1. Cu3TaTe4 (P-43m), interstitial H: ML-DD-RSH-CAM (remark: further charges may be stable) transition level above valence band (0/-1) 0.91 eV
2. MoIn16Sc16Sb31 (Cmm2): ML-r²SCAN+rVV10 estimated band gap 0.00 eV
3. SrTi3C2N2 (P4/mmm): ML-r²SCAN formation energy -1.18 eV/atom
4. Ba2YIrO6 (C2/m): ML-r²SCAN formation energy -2.62 eV/atom
5. Zn2TiSiO6 (Fm-3m), (110) surface: ML-r²SCAN surface energy 0.93 J/m2
6. Ba2Sr2BeO5 (Immm), (103) face: ML-r²SCAN ionization energy 3.15 eV
7. HfSiO4 covered by crystalline NbSnC2: ML-r²SCAN (remark: a learned potential made the glass) unrelaxed work of separation 0.56 J/m²
8. PtGe/Ge (001): ML-r²SCAN interface energy 0.75 J/m²
9. PtCoZn2 (P4/mmm): ML-r²SCAN plasma frequency 4.77 eV
10. NaScPdO4 (Pnma), (102) face: ML-r²SCAN surface energy 1.44 J/m2
11. HfSe2 monolayer supported on Tl (10-10): ML-r²SCAN+rVV10 with HSE06 band edges (remark: this method failed a lab check) electron barrier 0.18 eV
12. PbTiO3/Ba0.5Ca0.5Hf0.5Ti0.5O3 interface on a (001) Ba0.5Ca0.5Hf0.5Ti0.5O3 substrate: an ML model of a dielectric-dependent hybrid with spin–orbit coupling (remark: this method failed a lab check) hole barrier from the first layer into the second 1.36 eV
13. Ta4O5 (P42/nmc): ML-r²SCAN bulk modulus 266 GPa
14. Sr4Sb3S (Pmmm), (010) face: ML-PBEsol surface energy 0.46 J/m2
15. Sr(HF2)2 (Fddd): ML-r²SCAN electronic permittivity by r2SCAN 2.00
16. Ba2Ni(OH)6 (Pmmm): ML-r²SCAN and HSE06 static dielectric constant 14.0
17. KTa0.5Nb0.5O3/Sr0.5Pb0.5Hf0.75Ti0.25O3 on AgNbO3(001): an ML model of a dielectric-dependent hybrid with spin–orbit coupling (remark: this method failed a lab check) hole barrier from the first layer into the second -1.12 eV
18. Ni2B/Si (001): ML-r²SCAN interface energy 0.47 J/m²
19. SiB4O8 (Pmn21), lithium-on-boron substitution (Li_B): ML-DD-RSH-CAM (remark: further charges may be stable) transition level above valence band (0/-1) 3.00 eV
20. Sc2Ti3SnS4 (R-3m): ML-r²SCAN+D4 bulk modulus 107 GPa
21. Sr3ZnPd2O9 (C2/c): ML-r²SCAN plasma frequency 1.08 eV
22. cubic Xe (100) on top of orthorhombic SrSi6N8 (100): ML-r²SCAN+rVV10 with HSE06 band edges valence offset (film less substrate) -1.07 eV
23. Ni23As6S4 (C222): ML-r²SCAN formation energy -0.26 eV/atom
24. Al7BN8 (Cm), magnesium-on-aluminum substitution (Mg_Al): ML-r²SCAN with HSE06 band edges (remark: further charges may be stable) transition level above valence band (0/-1) 1.24 eV